At the ML-r2SCAN level, the (100) surface of NaHoF4 (space group I4/mcm) (from the bulk band edges) (remark: 4f levels left out) shows an ionization potential of 9.12 eV.

At the ML-r2SCAN level, a neutral Se vacancy in CsZr6Se8 (space group P-3) (Se-rich) shows a formation energy of 4.02 eV.

According to ML-r2SCAN+rVV10, Os(10-10) [P63/mmc] covered by Hf(0001) [P63/mmc] (remark: this method failed a lab check) has a work of separation of 6.08 J/m².

At the ML model of the study of adsorption in HSE06 (starting from r2SCAN's structures) level, SrAs2O6(21-30) (space group P63/mcm) shows an adsorption energy of F by HSE06 of 1.67 eV.